Estimates, from a fitted model

Columns: ML-estimated thermal conductivity [W/(m K)]; ML-estimated bulk modulus K [gigapascals]
Zr0.91Sc0.09O1.9346 (P4_2/nmc, tetragonal) = 3.7, 186
Zr0.15Ti0.85CoSb = 14, 135
Mg2O6SeZr = 2.5, 95
As2Pd3S8 = 3.8, 18.3
In0.08Sc1.92O3 = 10, 186
SrFeNiF7 = 2.2, 63
NaZn7Sn3Sb9 = 1.5, 47.6
Na2PtSe2 = 1.4, 36.0